Calculated results with some random noise added

N on O's site next to Sr on Zr's site in monoclinic ZrO2 (space group P21/c) was studied in approximate HSE06, where its energy released by the reaction N_O(+4) + Sr_Zr(-1) → N_O–Sr_Zr(+3) equals 2.31 eV.
Within approximate HSE06, C on O's site next to Ga on Hf's site in Hf0.5Zr0.5O2 in hafnia's polar orthorhombic form, with Hf and Zr in alternate (001) planes is found to have a transition level above valence band (+3/+1) of 3.17 eV.
A Ga atom occupying an Al site paired with Ti in place of one Al atom in wurtzite AlN was studied in approximate HSE06, where its position of the 0/-1 level above the VBM equals 5.31 eV.
A nearest-neighbor pair of substitutional S on the C sublattice and S substituting for C in 4H-SiC was studied in approximate HSE06, where its defect-pair binding energy for S_C(+1) + S_C(+2) → S_C–S_C(+3) equals -0.95 eV.
The Al_Si-C_Si complex in silicon was studied in approximate HSE06, where its binding energy (positive if they attract) (Al_Si(-1) + C_Si(0) → Al_Si–C_Si(-1)) equals 1.15 eV.
Within approximate r2SCAN, Pd_int^0 in HfO2 (space group Pca21) (polar orthorhombic) is found to have a hopping barrier for long-range diffusion (along [0 0 1]) of 0.72 eV.
The F_O-F_i complex in quartz (SiO2) (space group P3221) was studied in approximate HSE06 (remark: F_i can rearrange into a lower defect), where its binding energy (positive if they attract) (F_O(-1) + F_i(-1) → F_O–F_i(-2)) equals -0.2 eV.
Cl at an O site beside C on the O site in monoclinic Ga2O3 was studied in approximate HSE06, where its neutral complex dissociation energy equals 0.93 eV.